Estimates, from a fitted model

Columns: ML-estimated band gap [eV]; ML-estimated volume modulus [GPa]; ML-estimated room-temperature thermal conductivity [W/(cm K)]; ML-estimated Young's modulus E [GPa]
Na2In3AgSe6, 1.81, 33.9, 0.0072, 38
Ge0.25AuO0.75, 1.53, 66, 0.022, 41
SrSi(BO3)2, 7.72, 117, 0.042, 170
Eu2Y2O5, 2.27, 114, 0.030, 150
Tb8SbBr9Cu, 0.56, 34.7, 0.0080, 46
Cu2ZnSn0.8Ge0.2S4, 1.58, 73, 0.036, 80
Br2Cu3DyTe4, 0.96, 33.4, 0.012, 38
Sn0.5Ge0.5Cl2, 3.69, 21.9, 0.008, 22
CsCu2TaSb3.6Ir0.4, 0.70, 39.6, 0.017, 51
HfSeO (P4/nmm), 2.22, 135, 0.042, 150
Ca15As6S2Cl2O9, 2.04, 59, 0.015, 90
Ho2Cr5Sb2S8, 0.51, 77, 0.022, 100
NaAgTe, 1.21, 32.5, 0.0061, 33